Compound; Theory; Remark; Formation energy [eV per atom]
glassy Al0.49Si0.34Ta0.17O1.038N0.535; ML-r2SCAN; a learned potential made the glass; -2.30